ML-r2SCAN+rVV10 with HSE06 band edges gives In on Se's site in AgPTeSe3 (P21/m) (remark: further charges may be stable) a transition level above valence band (+1/0) of 0.37 eV.